Estimates, from a fitted model

Table. ML-estimated atomic volume [Å³].
U$_{3}$TeAs$_{6}$O$_{26}$ 15.0
U$_{2}$B$_{19}$Mn$_{6}$ 8.6
ThRhSi5 17.2
UP₂Ca₂O₁₀ [No. 2] 13.5
ThAs2H2CO6 13.8
ThNi$_{4}$P$_{12}$ 15.1
ThSe$_{0.03}$Te$_{0.97}$SO$_{7}$ 14.5
Li$_{2}$ZrUO$_{6}$ 11.9
Yb$_{3}$PaH$_{6}$S$_{6}$O$_{16}$ 12.8
UGe$_{3}$Pd$_{2}$ 17.9
RbU$_{0.75}$V$_{3.25}$O$_{8}$ 13.1